These calculated values have been blurred a little, so none is exact.

According to approximate r²SCAN+rVV10 with HSE06 band edges, the valence band lineup (MoS2 measured from MoSe2) for the 2D heterostructure MoSe2/MoS2 (remark: this method failed a lab check: barrier for holes) equals -0.3 eV.
Checked the approximate r²SCAN+rVV10 with HSE06 band edges valence band lineup (HfNCl measured from PbI2) for the 2D heterostructure PbI2/HfNCl (remark: this method failed a lab check: barrier for holes) and got about -0.6 eV.
For Bi2Te2Se on antimonene (remark: unreliable, as it has next to no gap; this method failed a lab check: barrier for holes), the valence band lineup (antimonene measured from Bi2Te2Se) at the approximate r²SCAN+rVV10 with HSE06 band edges level of theory is about 0.9 eV.
[approximate r²SCAN+rVV10 with HSE06 band edges] The valence band lineup (MoSTe measured from GaTe) for the 2D heterostructure GaTe/MoSTe (remark: this method failed a lab check: barrier for holes) is 1.28 eV.
Modelling the 2D heterostructure MoTe2/BiTeI (remark: unreliable, as it has next to no gap; this method failed a lab check: barrier for holes) with approximate r²SCAN+rVV10 with HSE06 band edges, one finds that the valence band lineup (BiTeI measured from MoTe2) is about -1.1 eV.
The approximate r²SCAN+rVV10 with HSE06 band edges prediction for the valence band lineup (WS2 measured from WTeSe) of the 2D heterostructure WTeSe/WS2 (remark: this method failed a lab check: barrier for holes) is about -0.2 eV.
Estimated valence band lineup (ZrSe2 measured from SnS) for the 2D heterostructure SnS/ZrSe2 (remark: unreliable, as it has next to no gap; this method failed a lab check: barrier for holes) (approximate r²SCAN+rVV10 with HSE06 band edges): about -0.4 eV.
According to approximate r²SCAN+rVV10 with HSE06 band edges, the valence band lineup (SnS2 measured from ZrSeS) for the 2D heterostructure ZrSeS/SnS2 (remark: this method failed a lab check: barrier for holes) equals -0.89 eV.
If you need the valence band lineup (ZnPS3 measured from WS2) for the 2D heterostructure WS2/ZnPS3 (remark: this method failed a lab check: barrier for holes), approximate r²SCAN+rVV10 with HSE06 band edges gives -0.92 eV.
The table lists the approximate r²SCAN+rVV10 with HSE06 band edges valence band lineup (GeBi2Te4 measured from YOBr) for the 2D heterostructure YOBr/GeBi2Te4 (remark: this method failed a lab check: barrier for holes) as about 2.98 eV.
Going by approximate r²SCAN+rVV10 with HSE06 band edges, the valence band lineup (PtSe2 measured from Ca(OH)2) for the 2D heterostructure Ca(OH)2/PtSe2 (remark: this method failed a lab check: barrier for holes) should be 0.2 eV.
The valence band lineup (SiH measured from PbI2) that approximate r²SCAN+rVV10 with HSE06 band edges assigns to the 2D heterostructure PbI2/SiH (remark: this method failed a lab check: barrier for holes) is 1.23 eV.
